Formula	Theory	Remark	Ideal work of separation [J m-2]
Ir(001)/C40-type NbSi$_{2}$(0001) interface	ML-r²SCAN+rVV10	this method failed a lab check	5.8
RuAl(110)/δ-MoN-type MoN(0001) interface	ML-r²SCAN+rVV10	this method failed a lab check	3.7
Ag(001) on Al-ended LiAlO2(101) (γ-LiAlO2 structure)	ML-r²SCAN+rVV10	this method failed a lab check	1.0
Sr(001)/Sc-terminated aluminium diboride-type ScB$_{2}$(0001) interface	ML-r²SCAN+rVV10	this method failed a lab check	1.2
CuPd(110)/orthorhombic perovskite-type CaZrO$_{3}$(001) interface	ML-r²SCAN+rVV10	this method failed a lab check	1.3
Ni(111)/anti-anatase-type Mo$_{2}$N(001) interface	ML-r²SCAN+rVV10	this method failed a lab check	3.8
CuZn(110)/rock salt-type NaF(110) interface	ML-r²SCAN+rVV10	this method failed a lab check	0.6
Cr(110)/rock salt-type BaO(110) interface	ML-r²SCAN+rVV10	this method failed a lab check	1.7
NiAl(110)/Ga$_{2}$O$_{3}$(11$\bar{2}$0) (corundum type) interface	ML-r²SCAN+rVV10	this method failed a lab check	1.7
Al(111)/C-terminated tungsten carbide-type WC(0001) interface	ML-r²SCAN+rVV10	this method failed a lab check	5.0
Pt(111)/Si-terminated X1 oxyorthosilicate-type La$_{2}$SiO$_{5}$(010) interface	ML-r²SCAN+rVV10	this method failed a lab check	1.0
Rh(001)/TaN(110) (rock salt type) interface	ML-r²SCAN+rVV10	this method failed a lab check	5.0